Estimated by a model fitted to DFT

Crystal	Functional	Work of separation W_sep [J/m^2]
rhombohedral B (10-11)/rhombohedral Fe2O3 (0001)	ML-predicted r²SCAN+rVV10	3.73